Rough figures, taken from calculations and perturbed at random

approximate HSE predicts that the La–C complex (LaAl–CAl) in alpha-aluminium oxide [R-3c, no. 167] (remark: C_Al–La_Al(-3) has rearranged away from the named sites; C_Al–La_Al(-4) has rearranged away from the named sites; the host may rearrange around C_Al–La_Al(-4); C_Al–La_Al(-4) may not be converged) has a transition level above valence band (-3/-4) of 6.38 eV.
approximate HSE gives N on O's site next to Y on Zr's site in monoclinic ZrO2 [P21/c] a transition level above valence band (+3/+1) of 1.5 eV.
approximate HSE gives the S–N complex (SO–NO) in monoclinic hafnium dioxide (remark: N_O–S_O(+5) may not be converged; the host may rearrange around N_O(+3); a level of N_O–S_O may be missing) a binding energy (positive if they attract) (N_O(+3) + S_O(+2) → N_O–S_O(+5)) of 1.7 eV.
approximate r²SCAN predicts that diffusion of interstitial Zr in indium gallium zinc oxide [P2/m, no. 10] (ordered crystalline, q=+4) (remark: In r2SCAN a form with the displaced host atom further from the guest, or the host further rearranged, lies up to 0.9 eV below the lowest compact form) has a migration barrier (along [0 1 0]) of 1.63 eV.
approximate HSE predicts that the Si–O complex (SiB–ON) in h-boron nitride [P6_3/mmc, no. 194] has a binding energy (positive if they attract) (Fermi level at mid-gap) of 0.28 eV.
approximate HSE predicts that the H–vacancy complex (H_i–V_O) in wurtzite beryllia has a binding energy (positive if they attract) (v_O(0) + H_i(-1) → v_O–H_i(-1)) of 0.67 eV.
approximate r²SCAN gives diffusion of interstitial O in calcium difluoride [Fm-3m, no. 225] (fluorite-type, q=-2) (remark: In r2SCAN a form with the displaced host atom further from the guest, or the host further rearranged, lies up to 0.1 eV below the lowest compact form) a migration barrier (in all three dimensions) of 1.7 eV.
approximate HSE gives the vacancy–Al complex (VSc–AlSc) in bixbyite scandium(III) oxide a binding energy (positive if they attract) (Al_Sc(0) + v_Sc(-3) → Al_Sc–v_Sc(-3)) of -0.2 eV.
approximate HSE predicts that C on Si's site next to a vacancy of Si in alpha-quartz SiO2 [P3221] (remark: the host may rearrange around C_Si–v_Si(-1); C_Si–v_Si(-2) has rearranged away from the named sites; the host may rearrange around C_Si–v_Si(-2); C_Si–v_Si(-2) may not be converged; C_Si–v_Si can rearrange into a lower defect) has a transition level above valence band (-1/-2) of 4.03 eV.
approximate HSE gives Y on Ge's site next to interstitial H in alpha-quartz GeO2 [P3121] (remark: the host may rearrange around Y_Ge–H_i(-2); at or just beyond a band edge in HSE06) a transition level above valence band (0/-2) of 5.59 eV.
approximate HSE gives the O–Ti complex (O_i–Ti_Ga) in monoclinic gallia a binding energy (positive if they attract) (between neutral defects) of 0.9 eV.
approximate HSE predicts that Ge migration by the interstitial mechanism in MoS2 [P63/mmc] (bulk 2H, charge +2) (remark: r2SCAN's barrier changed by -0.16 eV from the smaller supercell to the larger, so it may not be converged in the cell's size) has a migration barrier (within the (0 0 1) plane) of 1.11 eV.
approximate HSE predicts that diffusion of interstitial F in strontium titanium oxide [I4/mcm, no. 140] (tetragonal, q=+1) (remark: r2SCAN's barrier changed by +0.56 eV from the smaller supercell to the larger, so it may not be converged in the cell's size; At the highest saddle the closed shell isn't the lowest electronic state) has a migration barrier (in all three dimensions) of 2.34 eV.
approximate HSE gives the C–B complex (CSi–BGe) in zinc-blende SiGe [F-43m, no. 216] (atomically ordered alloy) (remark: B_Ge–C_Si(-1) can rearrange into a lower defect; C_Si(0) can rearrange into a lower defect) a binding energy (positive if they attract) (Fermi level at the valence band's top) of -0.71 eV.
approximate HSE gives the vacancy–Sn complex (VIn–SnIn) in indium(III) phosphide (remark: Sn_In–v_In can rearrange into a lower defect) a transition level above valence band (-1/-2) of 0.92 eV.
approximate HSE gives the C–Al complex (CN–AlSi) in beta-trisilicon tetranitride [P6_3/m, no. 176] a binding energy (positive if they attract) (between neutral defects) of 0.89 eV.